Output of a DFT surrogate for real and hypothetical materials (not calculations):

LuYRh$_2$In (Imm2) by ML-r²SCAN => plasmonic quality −ε1/ε2 at 633 nm 0.0
TaCrRu2 (Fm-3m) by ML-r²SCAN => plasmonic quality −ε1/ε2 at 633 nm 0.0
PtV$_2$S$_4$ (Fd-3m) by ML-r²SCAN => plasmonic quality −ε1/ε2 at 633 nm 0.0
CaAu6Cr2 (Immm) by ML-r²SCAN => plasmonic quality −ε1/ε2 at 633 nm 0.3
In$_3$AgGa$_3$ (C2/m) by ML-r²SCAN => plasmonic quality −ε1/ε2 at 633 nm 1.2
Zr$_2$PtSi (Amm2) by ML-r²SCAN => plasmonic quality −ε1/ε2 at 633 nm 0.0
Sr$_{12}$Ag$_6$Se$_2$O (R3m) by ML-r²SCAN => plasmonic quality −ε1/ε2 at 633 nm 0.6
NiCu$_4$Zn$_3$ (Immm) by ML-r²SCAN => plasmonic quality −ε1/ε2 at 633 nm 1.0
ScZr$_2$Rh$_5$ (R3m) by ML-r²SCAN => plasmonic quality −ε1/ε2 at 633 nm 0.1
Mg$_3$Rh$_2$Si (P4/mmm) by ML-r²SCAN => plasmonic quality −ε1/ε2 at 633 nm 0.6
Nb$_7$Mo (P4/mmm) by ML-r²SCAN => plasmonic quality −ε1/ε2 at 633 nm 0.1
MgGa (Cmcm) by ML-r²SCAN => plasmonic quality −ε1/ε2 at 633 nm 0.0
NiNb$_2$Mo$_6$ (P-1) by ML-r²SCAN => plasmonic quality −ε1/ε2 at 633 nm 0.2
Sr$_2$BiZn$_2$ (C2/c) by ML-r²SCAN => plasmonic quality −ε1/ε2 at 633 nm 0.1
Mn$_3$Zn$_3$W$_4$ (R-3c) by ML-r²SCAN => plasmonic quality −ε1/ε2 at 633 nm 0.0
Sc$_4$GaReOs$_3$W (P312) by ML-r²SCAN => plasmonic quality −ε1/ε2 at 633 nm 0.0
CeMgRu$_4$ (F-43m) by ML-r²SCAN => plasmonic quality −ε1/ε2 at 633 nm 0.5
Y$_{12}$Pd$_5$Pt (Immm) by ML-r²SCAN => plasmonic quality −ε1/ε2 at 633 nm 0.2
MgNi3Pd9 (C2/m) by ML-r²SCAN => plasmonic quality −ε1/ε2 at 633 nm 0.6
Sr$_2$AlGe$_2$ (P4/mbm) by ML-r²SCAN => plasmonic quality −ε1/ε2 at 633 nm 0.0
Pt$_4$IHf (P2$_1$/m) by ML-r²SCAN => plasmonic quality −ε1/ε2 at 633 nm 0.0
Mg$_8$V$_3$Ga$_{16}$Cu$_6$ (C2/m) by ML-r²SCAN => plasmonic quality −ε1/ε2 at 633 nm 0.1
Ca$_2$PtB (Amm2) by ML-r²SCAN => plasmonic quality −ε1/ε2 at 633 nm 0.2
Zr$_7$GaAgSnAu$_2$ (P3m1) by ML-r²SCAN => plasmonic quality −ε1/ε2 at 633 nm 0.1
ScTa2Al20 (Fd-3m) by ML-r²SCAN => plasmonic quality −ε1/ε2 at 633 nm 0.4
ScTiPt2 (I4/mmm) by ML-r²SCAN => plasmonic quality −ε1/ε2 at 633 nm 0.4
Pa$_2$CuAu$_3$ (Pmm2) by ML-r²SCAN => plasmonic quality −ε1/ε2 at 633 nm 0.3
Zr$_8$Cu$_3$Au (C222) by ML-r²SCAN => plasmonic quality −ε1/ε2 at 633 nm 0.3
Er$_4$RuOs (C2/c) by ML-r²SCAN => plasmonic quality −ε1/ε2 at 633 nm 0.0
Cu$_3$Mg (I4/mmm) by ML-r²SCAN => plasmonic quality −ε1/ε2 at 633 nm 4.1
NiCu$_2$Zn$_3$ (P6/mmm) by ML-r²SCAN => plasmonic quality −ε1/ε2 at 633 nm 0.7
CoBe2 (P63/mmc) by ML-r²SCAN => plasmonic quality −ε1/ε2 at 633 nm 0.2